Estimates, from a fitted model

For each compound: ML-estimated enthalpy of formation from the elements [eV/at.]; ML-estimated melting temperature [kelvins]; ML-estimated Debye temperature Θ_D [K]; ML-estimated modulus of compression [GPa]; ML-estimated coefficient of linear thermal expansion [ppm/°C]
Cd0.87Mg0.13O, -1.52 1594 336 135 11.2
CaAg2O2, -1.41 1461 260 90 15.5
Pbcm SrGaH5, -0.27 697 351 28.2 20.8
PdPb, -0.36 965 168 86 16.4
Al$_{7}$Sb$_{3}$, -0.05 844 289 57 13.0
Rb2PtBr6, -1.19 797 124 13.9 42.4
LaSiC$_{2}$, -0.40 2293 469 123 8.1
Rb$_{6}$Mg$_{23}$, 0.02 750 253 20.4 29.4